Compound; Symmetry; Case; Functional; Remark; Result
KGaAs2O7; P-1; -; ML-r2SCAN; without LO-TO splitting; top zone-centre optical mode 973 cm⁻¹
amorphous SiO2/HfO2 interface modified by an oxide layer of 75 at.% Be and 25 at.% Th on a cation basis; -; -; ML-r2SCAN; "a learned potential made the glass; this method failed a lab check; the HfO2 is largely crystalline"; threshold voltage shift ΔVth -0.070 V
junction between β-Al1.5In0.25Ga0.25O3 and β-AlGaO3 on β-Al0.75Ga1.25O3(−201); -; -; an ML model of a dielectric-dependent hybrid + spin-orbit coupling; this method failed a lab check; conduction band lineup (β-AlGaO3 measured from β-Al1.5In0.25Ga0.25O3) -0.14 eV
MgHg2(1 0 1) surface; I4/mmm; -; ML-r2SCAN; -; γ_surf 0.52 J/m2
Al2CS; P-4m2; Y(Al); ML-r2SCAN with HSE06 band edges; further charges may be stable; (+/0) CTL above the VBM 0.54 eV
a-Ni70P26Nb4; -; -; ML-r2SCAN; "a learned potential made the glass; the modulus is about 15% above a fully relaxed glass's"; Young's modulus (Y) 127 GPa
Y15GdO24; C2; -; ML-r2SCAN; without LO-TO splitting; top zone-centre optical mode 585 cm⁻¹
La3TaO7 (001) with a TaN (11-20) [P-62m] overlayer, fit 2; -; -; ML-r2SCAN+rVV10 with HSE06 band edges; this method failed a lab check; electron injection barrier 2.67 eV
Mg3Sc2Zn3O2; Cmm2; -; ML-r2SCAN; -; predicted VBM–CBM gap 0.00 eV
MoAu2(0 3 1) surface; Pmmn; -; ML-r2SCAN; -; γ_surf 1.45 J/m2
non-crystalline Sc2O3-B2O3-Al2O3-ZrO2 (molar ratio 35.7:24.1:18.7:21.4); -; -; ML-r2SCAN+rVV10; a learned potential made the glass; Young's modulus (Y) 116 GPa
Ba0.5Sr0.5TiO3/CaZrO3 on K0.5Ag0.5TaO3(001); -; -; an ML model of a dielectric-dependent hybrid + spin-orbit coupling; this method failed a lab check; valence band lineup (Ba0.5Sr0.5TiO3 measured from CaZrO3) 0.79 eV